ML estimates for possibly hypothetical materials (not calculations).

ML-r2SCAN+rVV10 gives amorphous Ba83Si12Ta5 oxide (remark: a learned potential made the glass) a formation energy per atom (E_form) of -3.02 eV atom⁻¹.
ML-r²SCAN gives a-B35Fe43La22 (remark: a learned potential made the glass) a formation energy per atom (E_form) of -0.02 eV atom⁻¹.
ML-r2SCAN+rVV10 predicts that non-crystalline As4Ge25S46Te25 (remark: a learned potential made the glass) has a formation energy per atom (E_form) of -0.15 eV atom⁻¹.
ML-r2SCAN+rVV10 gives non-crystalline Sn0.68In0.22Al0.1O1.84 (remark: a learned potential made the glass) a formation energy per atom (E_form) of -1.88 eV atom⁻¹.
ML-r2SCAN+rVV10 predicts that non-crystalline As21Se42Si15Te22 (remark: a learned potential made the glass) has a formation energy per atom (E_form) of -0.13 eV atom⁻¹.
ML-r2SCAN+rVV10 predicts that amorphous Ti86Pb14 oxide (remark: a learned potential made the glass) has a formation energy per atom (E_form) of -3.12 eV atom⁻¹.
ML-r2SCAN+rVV10 gives non-crystalline B0.4In0.33Al0.21Sn0.06O1.53 (remark: a learned potential made the glass) a formation energy per atom (E_form) of -2.38 eV atom⁻¹.
ML-r2SCAN+rVV10 predicts that amorphous Ga74Hf26 oxide (remark: a learned potential made the glass) has a formation energy per atom (E_form) of -2.49 eV atom⁻¹.